Y₈AsSb₄Se₃ [R3̄m] by ML-r²SCAN+rVV10 -> root-mean-square Fermi velocity 7.19 ×10⁵ m/s
Pt₅Mo₄Pd [P4/mmm] by ML-DFT (r2SCAN) -> root-mean-square Fermi velocity 5.18 ×10⁵ m/s